## cubic Au2Cr3V3 (Ia-3d, no. 230)
ML-r2SCAN, quasi-harmonic to first order results
r²SCAN orientation-averaged coefficient of linear thermal expansion at 300 K: 12 ppm/K

## orthorhombic SPt (Pnma, no. 62)
ML-r²SCAN results
orientation-averaged linear expansion coefficient α(300 K): 5 ppm/K